Estimated by a model fitted to DFT

Task: estimate the surrogate HSE06 result for Al on Zr's site next to Li on Zr's site in monoclinic ZrO2 [P21/c] (remark: shallow levels aren't counted).
Answer: thermodynamic +1/0 level above the valence band 0.64 eV

Q: What does ML-estimated HSE06 give for an extra, interstitial nitrogen atom beside lanthanum substituting for hafnium in monoclinic HfO2 (remark: shallow levels aren't counted)?
A: The transition level above valence band (-1/-2) is 2.87 eV.